Zr$_{3}$Te(101) on top of Ta$_{5}$N$_{6}$(10-10)
functional: ML-r2SCAN+rVV10
contact potential: -0.54 eV